Estimates for ideal, clean interfaces

When a film of MoB (001) (I41/amd) on MgI2 (01-11) (P-3m1) is calculated with ML-predicted r²SCAN+rVV10 (remark: this method failed a lab check: work of separation), the interface separation energy is 0.5 J m⁻². When a film of Co (110) (Fm-3m) on KBiS2 (11-20) (R-3m) is calculated with ML-predicted r²SCAN+rVV10 (remark: this method failed a lab check: work of separation), the interface separation energy is 1.6 J m⁻². When a film of TiB2 (10-12) (P6/mmm) on Ti5Si4 (101) (P41212) is calculated with ML-predicted r²SCAN+rVV10, the interface separation energy is 4 J m⁻². When P42/mnm MoO2(001) on Fm-3m RbF(100) is calculated with ML-predicted r²SCAN+rVV10 (remark: this method failed a lab check: work of separation), the interface separation energy is 0.7 J m⁻².